Au1 Na1 O5 (space group No. 72) | ML-HSE06 | estimated band gap: 2.69 eV
Cd1 Np1 O6 Pb2 (space group No. 225) | ML-HSE06 | estimated band gap: 3.18 eV